Learned estimates of DFT results for possibly hypothetical materials (not simulated directly):

Calculations on the (11-20) surface of Be7O6S (P63) (from the bulk band edges) with ML-r2SCAN yield a VBM depth below vacuum of 6.78 eV.

With an ML model of a dielectric-dependent hybrid + SOC, we obtain for a BaxPb1−xSnO3 (x = 0.5)/BaGeO3 heterostructure, strained to LaInO3 (001) (remark: this method failed a lab check) a valence band offset of the first layer with respect to the second layer of -0.22 eV.